As discussed, the ML-estimated elastic stiffness constant C11 of La0.8Tm0.2B6.09 is 450 GPa.
As discussed, the ML-estimated elastic stiffness constant C11 of HfMn₂Si₂C is 531 GPa.